Crystal; Space group; System; Theory; Remark; Result
ScZrCo2; Fm-3m; neutral Co vacancy, Co-rich; ML-r2SCAN; -; formation energy 1.4 eV
amorphous aluminum boron calcium yttrium oxide (Al0.45B0.23Ca0.18Y0.14O1.41); -; -; ML-r2SCAN with HSE06's shift; "a learned potential made the glass; this method failed a lab check"; estimated Tauc gap 6.1 eV
TaTi4V4N3O28; C2/c; -; ML-r2SCAN+rVV10; -; hole mass 11 m_e
V2C/InP(001) contact; -; -; ML-r2SCAN; -; interface energy 0.9 J/m²
SrMn3O4; I-42m; -; ML-r2SCAN+U and HSE06; -; static dielectric constant 12
La2RhAu3Al4; P-4m2; -; ML-r2SCAN; -; bulk modulus 107 GPa
Y3AgGeO7; P63; vacancy on the Y sublattice (VY), at the allowed chemical potentials that minimize its formation energy; ML-r2SCAN with HSE06 band edges; further charges may be stable; formation energy with Fermi level in mid gap 1.6 eV
tetragonal TaP(103) grown on orthorhombic Nb5B6(010); -; -; ML-r2SCAN+rVV10; this method failed a lab check; work of separation 4.3 J/m²
GaTaO4; Pbcn; -; ML-HSE06; -; electronic permittivity 4.6
Zn3In4Ga2Se12; P-1; -; ML-DD-RSH-CAM with spin-orbit coupling; -; estimated band gap 2.2 eV
cubic Mg2Ge(111)/orthorhombic BaSiO3(001) heterojunction; -; -; ML-r2SCAN+rVV10 with HSE06 band edges; -; valence offset (film less substrate) 5.0 eV
CaPtMn2; Immm; (103) surface; ML-r2SCAN; -; work function 3.4 eV
SrSbF5; Pbcm; Sr–Sb exchange defect, charge: 0; ML-r2SCAN; -; energy to exchange two nearby atoms 1.3 eV
GeO2; Fm-3m; F on O's site; ML-DD-RSH-CAM; further charges may be stable; transition level above valence band (+1/0) 5.3 eV
In(101)/SnO2(110); -; -; ML-r2SCAN+rVV10 with HSE06 band edges; -; electron barrier -0.5 eV
SrNiCo2F8; Pmmm; -; ML-r2SCAN+U; -; bulk modulus 86 GPa